* LaIr<sub>5</sub>/InGaP<sub>2</sub>(001) interface: ML-DFT-r2SCAN interfacial energy -0.9 J/m²
* Pu8NS3 (R-3m): ML-r²SCAN+rVV10 rigidity modulus 41 GPa
* intermetallic MgMoIr<sub>2</sub> (P4/mmm, no. 123): ML-DFT-r2SCAN plasma energy 6.8 eV
* CsRb7Si8N8O8 (P-1): ML-DFT-r2SCAN r2SCAN electronic dielectric constant 2.9
* monoclinic Lu<sub>2</sub>Si<sub>2</sub>O<sub>7</sub>(110)/tetragonal LaOF(001) interface: ML-r²SCAN+rVV10 with HSE06 band edges valence band step from LaOF to Lu<sub>2</sub>Si<sub>2</sub>O<sub>7</sub> -0.9 eV
* amorphous Y1O0.91N0.39 on GaN: ML-r²SCAN with hybrid band edges (remark: a learned potential made the glass; this method failed a lab check) electron injection barrier 0.7 eV
* intermetallic Mn<sub>5</sub>Al<sub>3</sub>Sn<sub>3</sub>Au<sub>5</sub> (R3m, no. 160), (10-17) facet: ML-DFT-r2SCAN electron work function 4.4 eV
* zinc aluminum germanium oxide glass (Al/(Zn+Al+Ge) = 0.12, Ge/(Zn+Al+Ge) = 0.1): ML-r²SCAN+rVV10 (remark: a learned potential made the glass) formation energy E<sub>f</sub> -1.8 eV/atom